Estimated by a model fitted to DFT

| Compound | Theory | Remark | W_sep [J/m2] |
|---|---|---|---|
| cubic Co(110) on hexagonal MnTe(0001) | ML-estimated r²SCAN+rVV10 | this method failed a lab check: work of separation | 1.8 |
| hexagonal Zr(10-11) on cubic Nb(100) | ML-estimated r²SCAN+rVV10 | - | 3.9 |